Surrogate-model predictions

With estimated r2SCAN+rVV10, we obtain for Pm-3m TmMg(110) on Fd-3m LuIr2(110) a work of separation of 3.99 J/m².
Calculations on HfSiS(001) on Ta2B(001) with estimated r2SCAN+rVV10 yield a work of separation of 2.98 J/m².
Calculations on BaSiN2(010) on InF3(01-12) with estimated r2SCAN+rVV10 yield a work of separation of 0.75 J/m².
With estimated r2SCAN+rVV10, we obtain for SrBi2Ta2O9(100) on Cu3NbSe4(100) a work of separation of 0.64 J/m².
Calculations on ScRh3(110) on Na2S(111) with estimated r2SCAN+rVV10 (remark: this method failed a lab check: work of separation) yield a work of separation of 1.19 J/m².
With estimated r2SCAN+rVV10, we obtain for V(110) on perovskite CaSnO3(001) (remark: this method failed a lab check: work of separation) a work of separation of 4.5 J/m².
Calculations on CuAu(001) on SmRh(111) with estimated r2SCAN+rVV10 yield a work of separation of 3.35 J/m².
With estimated r2SCAN+rVV10, we obtain for Bi12SiO20(100) on tetragonal HfO2(001) a work of separation of 1.46 J/m².
Calculations on LaSe(100) on InAs(100) with estimated r2SCAN+rVV10 (remark: this method failed a lab check: work of separation) yield a work of separation of 1.37 J/m².
With estimated r2SCAN+rVV10, we obtain for Fddd TiSi2(010) on Fm-3m Cs2PbCl6(111) (remark: this method failed a lab check: work of separation) a work of separation of 1.42 J/m².
With estimated r2SCAN+rVV10, we obtain for Fm-3m HfO2(111) on Immm CsS(101) a work of separation of 0.29 J/m².
Calculations on SrCl2(110) on AlF3(11-20) with estimated r2SCAN+rVV10 yield a work of separation of 0.74 J/m².
With estimated r2SCAN+rVV10, we obtain for Bi(0001) on NiSb(0001) a work of separation of 1.39 J/m².
Calculations on CoPt(100) on Cu3Au(111) with estimated r2SCAN+rVV10 yield a work of separation of 3.24 J/m².
Calculations on Fd-3m Fe3O4(111) on Cmcm CrB(021) with estimated r2SCAN+rVV10 yield a work of separation of 4.36 J/m².
With estimated r2SCAN+rVV10, we obtain for Ca(111) bonded to KTaO3(110) (remark: this method failed a lab check: a work of adhesion's change between two substrates) a work of separation of 1.42 J/m².
Calculations on P21/c NdS2(010) on P-3m1 Pr2O2Se(01-11) with estimated r2SCAN+rVV10 yield a work of separation of 0.85 J/m².
Calculations on CaMg2Sb2(10-11) on TiO2(101) [P42/mnm] with estimated r2SCAN+rVV10 yield a work of separation of 0.98 J/m².
With estimated r2SCAN+rVV10, we obtain for GaPO4(10-10) on FeP2(010) a work of separation of 0.75 J/m².
With estimated r2SCAN+rVV10, we obtain for NiSb2(101) on NbRuSb(100) (remark: this method failed a lab check: work of separation) a work of separation of 2.17 J/m².
Calculations on Re(0001) bonded to CdF2(111) with estimated r2SCAN+rVV10 (remark: this method failed a lab check: a work of adhesion's change between two substrates) yield a work of separation of 1.12 J/m².
With estimated r2SCAN+rVV10, we obtain for Sr3GeO(001) on YN(100) a work of separation of 0.57 J/m².
Calculations on ZrW2(100) on SrZnF4(001) with estimated r2SCAN+rVV10 (remark: this method failed a lab check: work of separation) yield a work of separation of 1.9 J/m².
With estimated r2SCAN+rVV10, we obtain for Nb5Se4(110) on Nb3B2(111) a work of separation of 2.94 J/m².
With estimated r2SCAN+rVV10, we obtain for Pbcn FeAl3Si2(001) on P4/mmm SrNb4O6(001) a work of separation of 2.05 J/m².
Calculations on Pnma NiSi(111) on Fm-3m Ni(110) with estimated r2SCAN+rVV10 yield a work of separation of 4.75 J/m².
Calculations on Al(100) on Pd3Te2(010) with estimated r2SCAN+rVV10 yield a work of separation of 2.62 J/m².
Calculations on Ir(111) on SrMoO4(101) with estimated r2SCAN+rVV10 (remark: this method failed a lab check: work of separation) yield a work of separation of 0.73 J/m².
Calculations on CoAl(110) bonded to NiSi2(110) with estimated r2SCAN+rVV10 (remark: this method has passed no lab check, and failed one on pairs that react) yield a work of separation of 3.55 J/m².
Calculations on Pt3Si(11-1) on orthorhombic BiVO4(010) with estimated r2SCAN+rVV10 (remark: this method failed a lab check: work of separation) yield a work of separation of 0.98 J/m².
With estimated r2SCAN+rVV10, we obtain for TiAl(101) bonded to V2C(110) (remark: this method has passed no lab check, and failed one on pairs that react) a work of separation of 4.02 J/m².
With estimated r2SCAN+rVV10, we obtain for NbRh3(100) on As2Te3(001) (remark: this method failed a lab check: work of separation) a work of separation of 3.24 J/m².